Estimated by a model fitted to DFT

Formula & Functional & Remark & Result \\
\hline
orthorhombic PdGe(101)/cubic C(100) interface & estimated r2SCAN+rVV10 & this method failed a lab check: work of separation & work of interfacial separation 3 J m-2 \\
monoclinic Sr$_{2}$B$_{2}$O$_{5}$(001)/tetragonal PdS(110) interface & estimated r2SCAN+rVV10 & - & work of interfacial separation 0.4 J m-2 \\
orthorhombic LaInO$_{3}$(100)/tetragonal CuGaS$_{2}$(101) interface & estimated r2SCAN+rVV10 & - & work of interfacial separation 1.2 J m-2 \\
trigonal CaO$_{2}$H$_{2}$(0001)/zircon-type TbVO$_{4}$(100) interface & estimated r2SCAN+rVV10 & - & work of interfacial separation 0.6 J m-2 \\
β-KBiS$_{2}$(10-14)/loellingite FeAs$_{2}$(101) interface & estimated r2SCAN+rVV10 & - & work of interfacial separation 1 J m-2 \\
hexagonal Pd$_{2}$Si(0001)/tetragonal Sr$_{2}$TiO$_{4}$(110) interface & estimated r2SCAN+rVV10 & this method failed a lab check: work of separation & work of interfacial separation 1.2 J m-2 \\
hexagonal Tc(0001)/orthorhombic Ni$_{2}$Ge(100) interface & estimated r2SCAN+rVV10 & - & work of interfacial separation 3.7 J m-2 \\
P63/mmc NiSb(10-10) on P63/mmc LiNbO2(0001) & estimated r2SCAN+rVV10 & this method failed a lab check: work of separation & work of interfacial separation 0.9 J m-2 \\
hexagonal NiSb(0001)/orthorhombic SrGa$_{2}$Te$_{4}$(110) interface & estimated r2SCAN+rVV10 & this method failed a lab check: work of separation & work of interfacial separation 1.8 J m-2 \\
Pna21 BeSiN2(010) on Pnma Ca2Ge(100) & estimated r2SCAN+rVV10 & - & work of interfacial separation 1.8 J m-2 \\
cubic La(110)/cubic Si(100) interface & estimated r2SCAN+rVV10 & this method failed a lab check: work of separation & work of interfacial separation 3.4 J m-2 \\
delafossite PtCoO$_{2}$(0001)/cubic LuPd(110) interface & estimated r2SCAN+rVV10 & - & work of interfacial separation 5.3 J m-2 \\
palmierite-type Sr$_{3}$V$_{2}$O$_{8}$(01-12)/hexagonal LiO(11-20) interface & estimated r2SCAN+rVV10 & - & work of interfacial separation 1.3 J m-2 \\
bcc K(111)/rhombohedral PdCoO$_{2}$(0001) interface & estimated r2SCAN+rVV10 & - & work of interfacial separation 2.9 J m-2 \\
P213 PtAl(110) on P2/c MgWO4(010) & estimated r2SCAN+rVV10 & this method failed a lab check: work of separation & work of interfacial separation 1.2 J m-2 \\
P6/mmm SrPd5(0001) on R-3 La4Ti3O12(01-12) & estimated r2SCAN+rVV10 & this method failed a lab check: work of separation & work of interfacial separation 1.4 J m-2 \\
monoclinic YTaO$_{4}$(001)/β-TeO$_{3}$(01-12) interface & estimated r2SCAN+rVV10 & - & work of interfacial separation 2.4 J m-2 \\
orthorhombic YSi(001)/delafossite PtCoO$_{2}$(0001) interface & estimated r2SCAN+rVV10 & - & work of interfacial separation 5 J m-2 \\
Cmce Ga(111) on I4/mmm Dy2O2Te(101) & estimated r2SCAN+rVV10 & this method failed a lab check: work of separation & work of interfacial separation 1.1 J m-2 \\
hexagonal Pt$_{2}$Ge(11-21)/cubic Sc$_{3}$InN(110) interface & estimated r2SCAN+rVV10 & - & work of interfacial separation 3.3 J m-2 \\
bcc Ta(100)/CsCl-type YbIn(100) interface & estimated r2SCAN+rVV10 & - & work of interfacial separation 3.1 J m-2 \\
Fd-3m HfMo2(100) on P63/mmc WS2(0001) & estimated r2SCAN+rVV10 & this method failed a lab check: work of separation & work of interfacial separation 1.5 J m-2 \\
CuZn(110) coating on CaZrO$_{3}$(001) (orthorhombic perovskite type) & estimated r2SCAN+rVV10 & this method failed a lab check: a work of adhesion's change between two substrates & work of separation (WoS) 1 J m-2 \\
monoclinic SrBi$_{2}$O$_{4}$(100)/tetragonal CdSnAs$_{2}$(110) interface & estimated r2SCAN+rVV10 & - & work of interfacial separation 0.5 J m-2 \\
P-3m1 Co2AlSi2(0001) on P-3m1 CaCd2P2(10-11) & estimated r2SCAN+rVV10 & this method failed a lab check: work of separation & work of interfacial separation 1 J m-2 \\
tetragonal TiAlN$_{2}$(001) [rock salt (100)]/tetragonal Ni$_{3}$P(110) interface & estimated r2SCAN+rVV10 & - & work of interfacial separation 3.1 J m-2 \\
perovskite LaLuO$_{3}$(100)/cubic InP(110) interface & estimated r2SCAN+rVV10 & - & work of interfacial separation 1.4 J m-2 \\
orthorhombic GeSe(100)/A-type Nd$_{2}$O$_{3}$(01-11) interface & estimated r2SCAN+rVV10 & - & work of interfacial separation 0.7 J m-2 \\
orthorhombic FeP$_{2}$(101)/monoclinic As$_{2}$Se$_{3}$(010) interface & estimated r2SCAN+rVV10 & - & work of interfacial separation 0.6 J m-2 \\
D022 NbGa$_{3}$(112)/trigonal SiO$_{2}$(10-10) interface & estimated r2SCAN+rVV10 & this method failed a lab check: work of separation & work of interfacial separation 2.4 J m-2 \\
hexagonal TaS$_{2}$(0001)/InSe(0001) [P6$_{3}$/mmc] interface & estimated r2SCAN+rVV10 & this method failed a lab check: work of separation & work of interfacial separation 0.3 J m-2 \\
P-4m2 AlGaAs2(112) [zincblende (110)] on I-42d ZnSiAs2(110) & estimated r2SCAN+rVV10 & - & work of interfacial separation 1.8 J m-2 \\